Learned estimates of DFT results for real and hypothetical materials

cubic magnesium hexafluorozirconate
functional: ML-SCAN
ΔE_f: -3.90 eV per atom

Co3CrMg24O32Zn4 [No. 139]
functional: ML-r2SCANh
ΔE_f: -2.65 eV per atom

GdNa26Nb7O32 [No. 1]
functional: ML-r²SCAN
ΔE_f: -2.36 eV per atom

CH7O9 [No. 14]
functional: ML-r2SCAN+rVV10
ΔE_f: -0.86 eV per atom

Ga5HfIr6 [No. 1]
functional: ML-r²SCAN
ΔE_f: -0.57 eV per atom

AlCaRh2 [No. 5]
functional: ML-r²SCAN
ΔE_f: -0.70 eV per atom

CeOsSi3 [No. 107]
functional: ML-r²SCAN
ΔE_f: -0.68 eV per atom

SnIr2O7 [C2/c]
functional: ML-r2SCAN+rVV10
ΔE_f: -1.10 eV per atom

CoPdSi [No. 216]
functional: ML-PBEsol
ΔE_f: -0.45 eV per atom

ordered K0.875Rb0.125TaB2O6 [No. 1]
functional: ML-r²SCAN
ΔE_f: -2.76 eV per atom

O2Si2TeVY4 [No. 166]
functional: ML-r²SCAN
ΔE_f: -1.88 eV per atom

Cu11P8Sc3Sr [No. 1]
functional: ML-PBEsol
ΔE_f: -0.65 eV per atom

Nb3Se6Si8 [No. 71]
functional: ML-r²SCAN
ΔE_f: -0.51 eV per atom

Al4Ni9Ta3 [No. 221]
functional: ML-r²SCAN
ΔE_f: -0.45 eV per atom

Cs2F6HgPd [No. 225]
functional: ML-r²SCAN
ΔE_f: -2.19 eV per atom

AgCNH2S2 [No. 36]
functional: ML-r²SCAN
ΔE_f: -0.09 eV per atom